Within ML-r²SCAN, Mg6 Si1 Sn2(015) surface (Immm) is found to have a surface formation energy of 0.6 J/m^2.

Within ML-r2SCAN+rVV10, non-crystalline lanthanum hafnium silicon oxynitride (La0.39Hf0.37Si0.24O1.119N0.457) (remark: a learned potential made the glass) is found to have an elastic modulus (E) of 104 GPa.

Cu1 F4 Sr1(112) surface (Cmc2_1) (from the bulk band edges) was studied in ML-HSE, where its ionization energy equals 8.0 eV.

Within ML-r2SCAN+rVV10, Sc5Sb3 (P-3) is found to have an enthalpy of formation of -1.0 eV/atom.